amorphous tin zinc indium gallium oxide (Zn/(Sn+Zn+In+Ga) = 0.21, In/(Sn+Zn+In+Ga) = 0.09, Ga/(Sn+Zn+In+Ga) = 0.07) was studied in ML-r2SCAN+rVV10 (remark: a learned potential made the glass), where its formation energy equals -1.74 eV per atom.
Within ML-r2SCAN+rVV10, amorphous silicon calcium aluminum boron oxide (Ca/(Si+Ca+Al+B) = 0.29, Al/(Si+Ca+Al+B) = 0.18, B/(Si+Ca+Al+B) = 0.16) (remark: a learned potential made the glass) is found to have a formation energy of -3.09 eV per atom.